C11H19NO (001) surface (space group P-1), from the bulk band edges by ML-r2SCAN meta-GGA → ionization potential 4.74 eV
TeO2 (space group P212121), (012) surface, from the bulk band edges by ML-r2SCAN+rVV10 → ionization potential 6.36 eV
Bi2 Cd1 (010) surface (space group Pna2_1), from the bulk band edges by ML-r2SCAN+rVV10 → ionization potential 4.54 eV
Cs1 Li1 S4 (011) surface (space group P2_12_12_1), from the bulk band edges by ML-HSE06 hybrid DFT → ionization potential 4.85 eV
Ag2 La1 Se6 Sr2 Y1 (-111) surface (space group P-1), from the bulk band edges by ML-r2SCAN+rVV10 → ionization potential 4.92 eV
AGS (AgGaS2) (space group I-42d), (102)-oriented surface, from the bulk band edges by ML-r2SCAN meta-GGA → ionization potential 6.06 eV
Cl1 F8 Rb2 Sb1 Th1 (112) surface (space group Pmm2), from the bulk band edges by ML-r2SCAN meta-GGA → ionization potential 6.57 eV
Zn2P2S (space group I-4m2), (1110) surface, from the bulk band edges by ML-r2SCAN+rVV10 → ionization potential 5.48 eV
Ca1 N2 Zr1 (001) surface (space group P4/nmm), from the bulk band edges by ML-r2SCAN meta-GGA → ionization potential 3.12 eV
F5 Hg1 K2 (001) surface (space group C2/c), from the bulk band edges by ML-r2SCAN meta-GGA → ionization potential 6.41 eV
Ag3 C5 K5 Li2 O15 (001) surface (space group Cmcm), from the bulk band edges by ML-HSE06 hybrid DFT → ionization potential 5.43 eV
Cd3 S4 Zn1 (111) surface (space group P-43m), from the bulk band edges by ML-HSE06 hybrid DFT → ionization potential 6.51 eV
double perovskite yttrium nickel manganite (10-1) surface, from the bulk band edges by ML-r2SCAN+U → ionization potential 6.05 eV
Dy(HCO2)3 (space group R3m), (10-17) surface, from the bulk band edges by ML-HSE06 hybrid DFT (remark: 4f levels left out) → ionization potential 7.63 eV
As1 Cu1 S7 Y3 (10-10) surface (space group P6_3), from the bulk band edges by ML-HSE06 hybrid DFT → ionization potential 5.96 eV
Si3S4 (space group P212121), (001) surface, from the bulk band edges by ML-r2SCAN+rVV10 → ionization potential 5.97 eV
Al1 In1 O5 Si1 (20-1) surface (space group C2), from the bulk band edges by ML-HSE06 hybrid DFT → ionization potential 8.92 eV
Al1 Ca2 Cl1 N2 (201) surface (space group Pnma), from the bulk band edges by ML-r2SCAN meta-GGA → ionization potential 3.79 eV
F8 K1 Na2 Ru1 Tl1 (001) surface (space group P-1), from the bulk band edges by ML-HSE06 hybrid DFT → ionization potential 5.75 eV
Ba3RaRu2O8 (space group P21), (10-3) surface, from the bulk band edges by ML-r2SCAN meta-GGA → ionization potential 2.94 eV
As1 K3 S13 Sr6 Zr2 (112) surface (space group I4/mcm), from the bulk band edges by ML-HSE06 hybrid DFT → ionization potential 4.13 eV
Cr1 H6 K3 S6 (011) surface (space group P-1), from the bulk band edges by ML-r2SCAN+U → ionization potential 4.63 eV
AgMgScSe3 (space group R3m), (11-20) surface, from the bulk band edges by ML-HSE06 hybrid DFT → ionization potential 5.71 eV
zirconium titanate (ZrTiO4) (space group P-1), (010)-oriented surface, from the bulk band edges by ML-HSE06 hybrid DFT → ionization potential 8.60 eV
Cu2 F8 K1 La1 (001) surface (space group I422), from the bulk band edges by ML-r2SCAN meta-GGA → ionization potential 6.83 eV
F4 Ni1 Sr1 (010) surface (space group Cmc2_1), from the bulk band edges by ML-r2SCAN meta-GGA → ionization potential 7.20 eV
Ca5 O6 Sr1 (10-1) surface (space group C2/m), from the bulk band edges by ML-r2SCAN meta-GGA → ionization potential 4.27 eV
Rb4Ac2O5 (space group Pnna), (101) surface, from the bulk band edges by ML-r2SCAN meta-GGA → ionization potential 2.47 eV
CdO (space group Fm-3m), (100) surface, from the bulk band edges by ML-r2SCAN meta-GGA → ionization potential 5.05 eV
Li2CuP (space group F-43m), (100) surface, from the bulk band edges by ML-r2SCAN+rVV10 → ionization potential 2.62 eV
chalcopyrite BeGeN2 (110) surface, from the bulk band edges by ML-HSE06 hybrid DFT → ionization potential 7.01 eV
O1 Ra2 Se1 (100) surface (space group I-42d), from the bulk band edges by ML-r2SCAN meta-GGA → ionization potential 3.55 eV